Approximate values from a learned model for materials that may not exist (not calculations).

[ML-DFT (r2SCAN)] a-HfO₂ with a BaBe metal gate, interfacial oxygen 7 nm⁻² (remark: a learned potential made the glass): work of adhesion Wad for rigid separation = 2.94 J/m^2
[ML-DFT (r2SCAN)] crystalline Y3TiC4 on amorphous ZrO2 (remark: a learned potential made the glass): work of adhesion Wad for rigid separation = 3.96 J/m^2
[ML-DFT (r2SCAN)] a-SiO₂ with an IrTi metal gate (remark: a learned potential made the glass): work of adhesion Wad for rigid separation = 2.03 J/m^2
[ML-DFT (r2SCAN)] a-Al₂O₃ with a crystalline IrAu metal gate (remark: a learned potential made the glass): work of adhesion Wad for rigid separation = 0.94 J/m^2
[ML-DFT (r2SCAN)] TlY on amorphous ZrO2 (remark: a learned potential made the glass): work of adhesion Wad for rigid separation = 3.12 J/m^2
[ML-DFT (r2SCAN)] a-HfO₂ with a Hf₃Sb metal gate, interfacial oxygen 4.5 nm⁻² (remark: a learned potential made the glass): work of adhesion Wad for rigid separation = 3.51 J/m^2
[ML-DFT (r2SCAN)] SrIr on amorphous HfO2 with 2 O/nm² between them (remark: a learned potential made the glass): work of adhesion Wad for rigid separation = 2.71 J/m^2
[ML-DFT (r2SCAN)] a-HfSiO₄ with a TaTl metal gate (remark: a learned potential made the glass): work of adhesion Wad for rigid separation = 0.33 J/m^2
[ML-DFT (r2SCAN)] a-HfO₂ with a crystalline HfBi metal gate (remark: a learned potential made the glass): work of adhesion Wad for rigid separation = 1.95 J/m^2
[ML-DFT (r2SCAN)] crystalline Zr3Mg on amorphous HfO2 (remark: a learned potential made the glass): work of adhesion Wad for rigid separation = 3.45 J/m^2
[ML-DFT (r2SCAN)] a-SiO₂ with a Ca₃V metal gate (remark: a learned potential made the glass): work of adhesion Wad for rigid separation = 3.11 J/m^2
[ML-DFT (r2SCAN)] Ti3Ta on amorphous Al2O3 (remark: a learned potential made the glass): work of adhesion Wad for rigid separation = 3.96 J/m^2